According to ML-r2SCAN with HSE06 band edges, a vacant zinc site (Va<sub>Zn</sub>) in ZnSb (space group Pbca, no. 61) (remark: further charges may be stable) has a (0/−) defect level above the top of the valence band of 0.00 eV.